{"formula": "film of P63/mmc chromium aluminum carbide (0001) on R-3m bismuth selenide (0001)", "xc": "ML-r2SCAN+rVV10 with HSE06 band edges", "remark": "this method failed a lab check", "electron barrier [eV]": -0.6}
{"formula": "La0.73B0.2Zr0.07O0.614N0.614 glass", "xc": "ML-r2SCAN+rVV10", "remark": "a learned potential made the glass", "Young's modulus [GPa]": 72}
{"formula": "CaZrV2O8", "sg": "I-4m2", "case": "Ho on Ca's site, in the growth that favours it most", "xc": "ML-r2SCAN with HSE06 band edges", "remark": "further charges may be stable", "formation energy with Fermi level in mid gap [eV]": -1.1}
{"formula": "Ni2MoO5", "sg": "I41/amd", "xc": "ML-r²SCAN", "remark": "without LO-TO splitting", "highest zone-center phonon [cm-1]": 925}
{"formula": "Ge46Si21Se33 glass", "xc": "ML-r2SCAN+D3", "remark": "a learned potential made the glass", "formation energy [eV/atom]": -0.1}
{"formula": "C2/m CoGe(100) on P-3m1 CaMg2As2(10-11)", "xc": "ML-r2SCAN+rVV10", "remark": "this method failed a lab check", "work of separation [J/m²]": 1.3}
{"formula": "BaMg2S3", "sg": "C2/m", "xc": "ML-r2SCAN+rVV10", "electron effective mass [m_e]": 0.5}
{"formula": "I4/mmm Ca2ZnN2(001) on top of C2/c Y2MoO6(100)", "xc": "ML-r2SCAN+rVV10", "remark": "this method failed a lab check", "work of separation [J/m²]": 1.2}
{"formula": "Cu2WS4 (copper tungsten sulfide)", "sg": "P-42c", "xc": "ML-r²SCAN", "hole mass [m_e]": 1.3}
{"formula": "In3MoO6", "sg": "P1", "xc": "ML-HSE06", "predicted band gap [eV]": 0.9}
{"formula": "AgSbO3/Ba0.5Ca0.5TiO3 on LaGaO3(001)", "xc": "an ML model of a dielectric-dependent hybrid+SOC", "remark": "this method failed a lab check", "hole barrier from the first layer into the second [eV]": 0.4}
{"formula": "PdYTaO6", "sg": "P42nm", "xc": "ML-HSE06", "electronic permittivity": 5.7}
{"formula": "ScRh/N-terminated diamond(110) Schottky junction", "xc": "ML-r²SCAN", "interface energy [J/m²]": 4.4}
{"formula": "ScSnNbO6", "sg": "P21/c", "xc": "ML-r²SCAN", "formation energy [eV/atom]": -2.8}
{"formula": "Mg3Ga12Sb7As7", "sg": "I4/m", "case": "(001) slab", "xc": "ML-RPBE", "adsorption energy of H by RPBE [eV]": 0.3}
{"formula": "K2Pt3HfS6", "sg": "R-3m", "xc": "ML-r2SCAN and r2SCAN+rVV10", "electronic permittivity": 6.5}